compound  space group  theory  predicted band gap [eV]
ZnF  P6222  ML-HSE06+D3  1.77